Machine-learning estimates, not calculations

At the estimated HSE06 level, substitutional Re on the Hf site in the first coordination shell of the S-on-O substitution in baddeleyite-type HfO2 shows a binding energy (positive if they attract) (between neutral defects) of 0.77 eV.
At the estimated r2SCAN level, the Mo_Al-V_Al pair in charge state 0 in AlN (wurtzite) shows a migration energy of 3.03 eV.
According to ML-estimated r2SCAN, As_int [+1] in ZrO2 (monoclinic) has an energy barrier for diffusion (excluding formation) of 2.68 eV.
At the surrogate HSE06 level, gallium substituting for aluminum next to antimony at an aluminum site in α-Al2O3 (R-3c) (remark: shallow levels aren't counted) shows a transition level for -2/-4 relative to the VBM of 7.85 eV.
At the ML-predicted r2SCAN level, interstitial Be atoms [+2] in BAs (zinc-blende) shows a migration barrier of 1.03 eV.
According to estimated HSE06, the F_O-Na_La pair in hexagonal La2O3 (P-3m1) has a Fermi-level-dependent binding energy at mid-gap of 0.54 eV.
According to ML-predicted HSE06, a single K atom replacing C immediately neighbouring Cl occupying one C site in cubic diamond (C) (remark: shallow levels aren't counted) has a (+2/+1) level measured from the valence band maximum of 1.73 eV.
At the surrogate HSE06 level, Al on Ga's site next to Y on Ga's site in zinc-blende GaAs (F-43m) shows a binding energy (positive if they attract) (Fermi level at the conduction band's bottom) of 0.01 eV.
At the surrogate HSE06 level, P on Ga's site next to S on N's site in wurtzite GaN (P63mc) shows an energy lowering upon pairing, P_Ga(0) + S_N(+1) → P_Ga–S_N(+1) of 0.91 eV.
At the estimated HSE06 level, a complex of B in place of one C atom and Bi substituting for C in 4H-SiC (remark: shallow levels aren't counted) shows a ε(0/-2) − E_V of 2.98 eV.
At the estimated HSE06 level, a vacancy of O next to interstitial H in sinoite (Si2N2O) (remark: shallow levels aren't counted) shows a (-1/-3) level measured from the valence band maximum of 6.6 eV.
According to ML-estimated HSE06, C at a site normally held by O directly beside Mo at a site normally held by Sc in bixbyite Sc2O3 (remark: shallow levels aren't counted) has a position of the +5/+3 level above the VBM of 2.08 eV.